## RbNaPuS3(103) slab in P2_1/m
ML-r²SCAN results
ionization potential (IP): 4.38 eV

## Ba2BeAs2(010) slab in Ibam
ML-r2SCAN+rVV10 results
ionization potential (IP): 2.47 eV

## Ra2SrCl6(001) slab in Immm
ML-r2SCAN+rVV10 results
ionization potential (IP): 6.82 eV

## LiAlSiS4(111) slab in Pc
ML-r²SCAN results
ionization potential (IP): 6.26 eV

## ZnBeS2(11-20) slab in R3m
ML-r2SCAN+rVV10 results
ionization potential (IP): 6.42 eV

## Li2CdF4 in Cmcm, (010) surface
ML-r²SCAN results
ionization potential (IP): 8.21 eV

## BaUTiO6(110) slab in P2_1/c
ML-r²SCAN results
ionization potential (IP): 6.06 eV

## NdTa3O9(10-2) slab in P2_1/m
ML-r2SCAN+rVV10 results
remark: 4f levels left out
ionization potential (IP): 7.00 eV

## Ca3WO5Cl2 in Pnma, (001) surface
ML-r²SCAN results
ionization potential (IP): 7.22 eV

## Sr2Mg4BeP6(01-12) slab in R-3c
ML-r²SCAN results
ionization potential (IP): 3.73 eV

## RbAgSe3(31-1) slab in C2/c
ML-r2SCAN+rVV10 results
ionization potential (IP): 4.46 eV

## Zr5Sn5O14 in P1, (101) surface
ML-r²SCAN results
ionization potential (IP): 4.70 eV

## V2W4O17 in C2/m, (20-1) surface
ML-r²SCAN results
ionization potential (IP): 8.54 eV

## yttrium orthoaluminate(10-10) slab in P6_3/mmc
ML-r²SCAN results
ionization potential (IP): 5.58 eV

## AgMgInTe3(10-1) slab in P-1
ML-r²SCAN results
ionization potential (IP): 5.45 eV

## Li8PdO6(21-34) slab in R-3
ML-r²SCAN results
ionization potential (IP): 4.08 eV

## W2Si3O12(03-32) slab in P321
ML-r²SCAN results
ionization potential (IP): 8.06 eV

## Sr2HoNbO6(111) slab in Fm-3m
ML-r²SCAN results
remark: 4f levels left out
ionization potential (IP): 3.47 eV

## Tl2RuBr2Cl4 in C2/m, (10-1) surface
ML-r²SCAN results
ionization potential (IP): 6.14 eV

## SrBeGeO4(112) slab in P4_122
ML-r²SCAN results
ionization potential (IP): 6.06 eV

## RbK2GeSe3 in C2/m, (113) surface
ML-r²SCAN results
ionization potential (IP): 3.94 eV

## BeCdSi2P4 in I-4, (100) surface
ML-r²SCAN results
ionization potential (IP): 5.29 eV

## Cs2KAg3P2(10-14) slab in R-3c
ML-r2SCAN+rVV10 results
ionization potential (IP): 2.67 eV

## Ba2CaAg6O6(210) slab in I-4
ML-r2SCAN+rVV10 results
ionization potential (IP): 4.29 eV

## CdZn2Se3(010) slab in Imm2
ML-r²SCAN results
ionization potential (IP): 6.00 eV

## Mn2HfV2O6 in Ama2, (010) surface
ML-r2SCAN+U results
ionization potential (IP): 3.56 eV

## gallium(III) nitride(100) slab in P4_2/mnm
ML-r²SCAN results
ionization potential (IP): 5.93 eV

## C3H5KO4(10-1) slab in P2_1/c
ML-r²SCAN results
ionization potential (IP): 5.65 eV

## CuO(AsO4) in P4/n, (001) slab
ML-r2SCAN+rVV10 results
ionization potential (IP): 8.10 eV

## SrCuIr2O6(001) slab in C2/m
ML-r²SCAN results
ionization potential (IP): 2.06 eV

## MgInAlSe4(101) slab in I-4
ML-r2SCAN+rVV10 results
ionization potential (IP): 6.03 eV

## Ag2BAsS4 in Pmn21, (100) surface
ML-r2SCAN+rVV10 results
ionization potential (IP): 5.64 eV